Formula  Symmetry  Method  Remark  Result
Ba$_{5}$SrS$_{6}$  C2/m, monoclinic  ML-r2SCAN  -  Debye temperature from the first moment of the phonon density of states 258 K
amorphous Ba54Mo46 oxide  -  ML-r2SCAN with HSE06's shift  a learned potential made the glass; this method failed a lab check  refractive index at 633 nm 1.860
MnNbTa$_{2}$  P4/mmm, tetragonal  ML-r2SCAN  -  absorptive part of the interband relative permittivity at 3 eV 21.0
ZnMgS$_{2}$  Cm, monoclinic  ML-r2SCAN+rVV10  -  c$_{v}$ at 298 K 0.575 kJ/(kg K)
MnPtGe  P-62m  ML-r2SCAN  -  −Re(ε)/Im(ε) at a wavelength of 633 nm 0.03
HoMg2Ti9Zn5Pd6  P31m  ML-r2SCAN  -  cell volume per atom 16.4 Å3/atom
Er$_{4}$GeS$_{2}$  Cmcm, orthorhombic  ML-r2SCAN  -  v$_{l}$ 4.25 km s⁻¹
Pt$_{2}$Te  P4/nmm, tetragonal  ML-r2SCAN+rVV10  -  cell volume per atom 20.1 Å3/atom